Surrogate-model predictions

[ML-r2SCAN+rVV10] TmIn₃(100) [Pm3̄m] deposited on Cu₂CdSiTe₄(001) [I4̄2m] (remark: this method failed a lab check: work of separation): ideal work of separation (W_sep) = 1.31 J m-2
[ML-r2SCAN+rVV10] Cu₃Sn(001) [Pmmn] deposited on TiSe(101̄0) [P6₃/mmc]: ideal work of separation (W_sep) = 0.92 J m-2
[ML-r2SCAN+rVV10] P6/mmm CoSn(0001) on I4/mmm BaO2(001) (remark: this method failed a lab check: work of separation): ideal work of separation (W_sep) = 0.62 J m-2
[ML-r2SCAN+rVV10] KNdTe₂(101̄4) [R3̄m] deposited on SrCaSi(100) [Pnma]: ideal work of separation (W_sep) = 0.74 J m-2
[ML-r2SCAN+rVV10] AlTi₄N₃(0001) [P6₃/mmc] deposited on AgScSe₂(101̄0) [P3̄m1] (remark: this method failed a lab check: work of separation): ideal work of separation (W_sep) = 2.9 J m-2
[ML-r2SCAN+rVV10] YbPd(111) [Pm3̄m] deposited on La(0001) [P6₃/mmc]: ideal work of separation (W_sep) = 2.63 J m-2
[ML-r2SCAN+rVV10] ScSb(100) [Fm3̄m] deposited on Ni₃Sn₄(001) [C2/m]: ideal work of separation (W_sep) = 1.22 J m-2
[ML-r2SCAN+rVV10] CoSi₂(110) [Fm3̄m] deposited on Cu₂ZnSnS₄(100) [I4̄] (remark: this method failed a lab check: work of separation): ideal work of separation (W_sep) = 1.67 J m-2
[ML-r2SCAN+rVV10] NbN(101̄0) [P6̄m2] deposited on Cr₂AlC(0001) [P6₃/mmc]: ideal work of separation (W_sep) = 3.93 J m-2
[ML-r2SCAN+rVV10] RuO₂(101) [P4₂/mnm] deposited on Mo₂GaC(0001) [P6₃/mmc]: ideal work of separation (W_sep) = 4.48 J m-2
[ML-r2SCAN+rVV10] Ibam Ti6Ge5(110) on P63/mmc Cr2AlC(0001): ideal work of separation (W_sep) = 4.69 J m-2
[ML-r2SCAN+rVV10] P63/mmc PtSb(10-11) on P63/mmc Mo2GaC(10-10): ideal work of separation (W_sep) = 1.82 J m-2
[ML-r2SCAN+rVV10] Tl(0001) on a Mo₂N(001) substrate (remark: this method has passed no lab check, and failed one on pairs that react): separation work = 1.61 J m-2
[ML-r2SCAN+rVV10] P63mc MoN(11-20) on P63/mmc V2GaC(0001): ideal work of separation (W_sep) = 5.09 J m-2
[ML-r2SCAN+rVV10] CuMnAs(001) [P4/nmm] deposited on Ti₂C(100) [Fd3̄m]: ideal work of separation (W_sep) = 3.14 J m-2
[ML-r2SCAN+rVV10] Nb₃Au(100) [Pm3̄n] deposited on Cu₃Au(100) [Pm3̄m]: ideal work of separation (W_sep) = 4 J m-2
[ML-r2SCAN+rVV10] I4/m Ta4N5(001) on Pm-3m LaSn3(100): ideal work of separation (W_sep) = 2.12 J m-2
[ML-r2SCAN+rVV10] MoSi₂(001) [I4/mmm] deposited on Y₂Ti₂O₇(100) [Fd3̄m] (remark: this method failed a lab check: work of separation): ideal work of separation (W_sep) = 1.65 J m-2
[ML-r2SCAN+rVV10] NbAs₂(001) [C2/m] deposited on TiGe₂(001) [Fddd]: ideal work of separation (W_sep) = 2.84 J m-2
[ML-r2SCAN+rVV10] P6/mmm AlB2(0001) on P63/mmc Co(10-10): ideal work of separation (W_sep) = 4.46 J m-2
[ML-r2SCAN+rVV10] Si₂N₂O(100) [Cmc2₁] deposited on HfO₂(110) [Fm3̄m]: ideal work of separation (W_sep) = 1.24 J m-2
[ML-r2SCAN+rVV10] HfB₁₂(100) [Fm3̄m] deposited on Ru(101̄0) [P6₃/mmc]: ideal work of separation (W_sep) = 5.04 J m-2
[ML-r2SCAN+rVV10] Pm-3m Ni3Ge(100) on P41212 SiO2(001) (remark: this method failed a lab check: work of separation): ideal work of separation (W_sep) = 2.47 J m-2
[ML-r2SCAN+rVV10] CuMnAs(100) [P4/nmm] deposited on LuS(100) [Fm3̄m]: ideal work of separation (W_sep) = 1.58 J m-2